Lu5 Sc1 Se4(011) slab (Immm) / ML-DFT (r2SCAN) / work function 3.08 eV
CaSO4 (Pnma), N on O's site / ML-hybrid DFT (HSE06) (remark: further charges may be stable) / transition level above valence band (0/-1) 2.63 eV
double-layer GeTeS / ML-r2SCAN+rVV10 (remark: this method failed a lab check) / work of separation 0.265 J/m²
amorphous Y70Ge24As6 oxide / ML-r2SCAN+rVV10 (remark: a learned potential made the glass) / Young's modulus 103 GPa
crystalline TaWN2 on amorphous ZrO2 / ML-DFT (r2SCAN) (remark: a learned potential made the glass) / unrelaxed work of separation 1.37 J/m²
SrNb2O6 (Ibam) / ML-DFT (r2SCAN) / static dielectric constant 54.3
Ba3Ca2Mg2Ge2O11 (P21) / ML-DFT (r2SCAN) / electronic permittivity 3.31
glassy Te-La-O (cation ratio Te:La = 76:24) / ML-DFT (r2SCAN) (remark: a learned potential made the glass) / static dielectric constant 19.0
Y2Mn3Au3 (Cmcm), (010) surface / ML-DFT (r2SCAN) / work function 3.68 eV
ordered Hf₁.₅Zr₀.₅Rh (P4mm) / ML-DFT (r2SCAN) / plasma frequency 4.04 eV
HfO₂–Zr₃Sc interface / ML-DFT (r2SCAN) (remark: a learned potential made the glass; this method failed a lab check) / effective work function 3.44 eV
Al5 La4 Ni2 (P2/m) / ML-DFT (PBEsol) / bulk modulus 60 GPa
Ni2SbO3 (P-1) / ML-r2SCAN+U / formation energy -1.11 eV/atom
In2 N3 Ta2 Th2(010) slab (Cmc2₁) / an ML model of the study of adsorption in HSE06 (starting from r2SCAN's structures) / adsorption energy of O by HSE06 -0.27 eV
TaB/Si(110) metal-semiconductor junction, with interfacial P / ML-DFT (r2SCAN) / interface energy 1.46 J/m²
Ge1 Mg1 O6 Sc2(001) slab (P2₁) / ML-DFT (r2SCAN) / ionization energy 6.41 eV
barium fluorogermanate (BaGeF₆) (R3̄), (0001) slab, from the bulk band edges / ML-DFT (r2SCAN) / ionization energy 9.36 eV
double-layer VBr₂ / ML-r2SCAN+rVV10 (remark: this method failed a lab check) / work of separation 0.205 J/m²
Pd(001) on TaN(110) (rock salt structure) / ML-r2SCAN+rVV10 (remark: this method failed a lab check) / work of separation 4.35 J/m²
Ca1 S6 Sr2 U1 (P2₁/c) / ML-r2SCAN+rVV10 / hole mass 2.88 m_e
Mg1 O8 P2 Sr2 (R3̄m) / ML-DFT (r2SCAN) / static dielectric constant 13.7
Ca1 Cl6 Mn1 Na2 (R3) / ML-r2SCAN+U+rVV10 / formation energy -2.14 eV/atom
glassy Se-Sb-Ge-Te (24 at.% Sb, 17 at.% Ge and 9 at.% Te, balance Se) / ML-r2SCAN+rVV10 (remark: a learned potential made the glass) / Young's modulus 19.2 GPa
Cr (Fmmm), (001) surface / ML-DFT (r2SCAN) / work function 4.58 eV
Mn1 Pa1 Sc1 Te1 (R3̄m) / ML-DFT (r2SCAN) / formation energy -0.52 eV/atom
Al0.8125Ga0.1875Sb/Al0.625Ga0.375Sb on In0.875Al0.125As(001) / ML-HSE06 + SOC (remark: this method failed a lab check) / hole barrier from the first layer into the second -0.09 eV
NbRh/BeTe(001) metal-semiconductor junction / ML-DFT (r2SCAN) / interface energy 0.86 J/m²
Co3 V1 W2(101̄0) slab (P6₃/mmc) / ML-DFT (r2SCAN) / work function 4.61 eV
B4 Sc1 Th1 (Immm) / ML-DFT (r2SCAN) / formation energy -0.70 eV/atom
glassy SiMgON (22.8 at.% Si, 18 at.% Mg, 50.3 at.% O and 8.9 at.% N) / ML-r2SCAN+rVV10 (remark: a learned potential made the glass) / formation energy -2.68 eV/atom
Ca2 N4 Ta1 Zr1 (P2/m) / ML-DFT (r2SCAN) / formation energy -1.61 eV/atom
Ir8Ga7Ge5 (P1) / ML-DFT (r2SCAN) / bulk modulus 170 GPa